trigonal As$_{6}$Fr$_{6}$GaIn$_{2}$Na$_{3}$ (P3m1) by ML-r2SCANh => high-frequency dielectric constant 6.95
triclinic C$_{13}$H$_{12}$N$_{2}$O$_{4}$S$_{2}$ (P$\bar{1}$) by ML-r2SCAN+rVV10 => estimated bandgap energy 2.52 eV
hexagonal Au$_{5}$GaMn$_{2}$NbPd (P6$_{3}$/mmc) by ML-r2SCAN meta-GGA => Drude plasma frequency 3.80 eV
orthorhombic GeLaTi(130) surface (Cmcm) by ML-RPBE => RPBE adsorption energy of O -2.95 eV
amorphous Hf62Mg17Zr15Si6 oxynitride with 7% N by ML-r2SCAN+rVV10 (remark: a learned potential made the glass) => Young's modulus 143 GPa
tetragonal AsLiPd$_{6}$(110) surface (I4/mmm) by ML-r2SCAN meta-GGA => specific surface energy 1.36 J/m2
amorphous Si0.6Ho0.4O1.8 on GaN by ML-r2SCAN with hybrid band edges (remark: a learned potential made the glass; this method failed a lab check; 4f levels left out) => conduction-band offset ΔE$_{c}$ (barrier for electrons) 3.05 eV
Sr16Ni15NpO48 (Cm) by ML-r2SCAN+U => estimated bandgap energy 1.19 eV